All values below are estimates from a machine-learned model of what the named method would give, not calculations or measurements. Some random noise has been added.

Based on ML-estimated DFT-HSE06, the pair binding energy for neutral pair from neutral constituents (> 0 is attractive) for the Pt<sub>Ga</sub>–Se<sub>N</sub> complex in wurtzite gallium(III) nitride is estimated at 1.71 eV.
Our ML-estimated DFT-HSE06 estimate of the incremental interstitial binding energy for interstitial N added to the Ga3V cluster in diamond cubic Si (Fd-3m) (remark: all defects neutral) is 4.1 eV.
Within the ML-estimated DFT-HSE06 approximation, the interstitial binding energy (relative to the existing neutral cluster and a distant neutral interstitial, positive if bound) for the complex formed when one Mo atom in an interstitial position joins the vacancy-centred S4V cluster in germanium takes the value 1.8 eV.
Q: What is the ML-estimated DFT-r2SCAN best-site segregation energy (interface minus semiconductor interior) for the Mn interstitial at the plane of contact between NbGe2 and Si(110) (remark: an idealized interface)? A: about -1.6 eV.
Here the best-site segregation energy for a single Sc interstitial at the junction of Er5Si3 (Mn5Si3 type) and SiGe(001) (remark: an idealized interface) is given by ML-estimated DFT-r2SCAN as -2.9 eV.
The ML-estimated DFT-HSE06 value of the pairing energy for neutral pair from neutral constituents (> 0 is attractive) for the Be<sub>La</sub>-Zr<sub>i</sub> complex in hexagonal lanthanum(III) oxide (P-3m1) is 6.4 eV.
[ML-estimated DFT-HSE06] The pairing energy (neutral defects, isolated defects minus complex) for Nb on Zn's site next to interstitial Cr in wurtzite ZnO (P63mc) is 1.14 eV.
The ML-estimated DFT-HSE06 prediction for the Eb for neutral pair from neutral constituents (energy cost of separating the pair) of the complex formed by Cr on the Ge site and an Au interstitial defect in zincblende GeSi (an ordered alloy) is 1.2 eV.
For the interface between Sb(0001) and MgTiO3(10-14) containing 1.10 ML of Cl (remark: this method failed a lab check: a work of adhesion's change between two substrates), ML-estimated r2SCAN+rVV10 gives the film-substrate work of separation (including relaxation, with the impurity remaining on the surface where it is more stable) as about 0.6 J/m².
In this work, the binding energy (positive if they attract) (between neutral defects) for the zirconium–strontium complex (ZrGe–SrSi) in zinc-blende Si<sub>0.5</sub>Ge<sub>0.5</sub> (alloy in an ordered configuration) at the ML-estimated DFT-HSE06 level is about 2.4 eV.
